formula	space group	method	interband ε2 (1.5 eV)
CaPtInZn	No. 99	ML-r2SCAN meta-GGA	24
Ca3IrS2	No. 139	ML-r2SCAN meta-GGA	2.4
Zr3NiPt2SnIn2	No. 8	ML-r2SCAN meta-GGA	24
Ir2MoAl	P4/mmm	ML-r2SCAN meta-GGA	27
Y3Ni2Sn3	No. 187	ML-r2SCAN meta-GGA	21
TiVPt6	P4/mmm	ML-r2SCAN meta-GGA	37
InGa3Ge2Au10	No. 194	ML-r2SCAN meta-GGA	30
Sc22Zn9GaGe7	No. 156	ML-r2SCAN meta-GGA	23